Estimated by a model fitted to DFT

According to ML-estimated r2SCAN+rVV10, orthorhombic LaFeO$_{3}$(110) with a cubic ZnAl$_{2}$O$_{4}$(111) overlayer has a work of interfacial separation of 2.8 J m⁻².